ML-r²SCANh gives Y3Al5O12 [#230] an ε(0) of 11.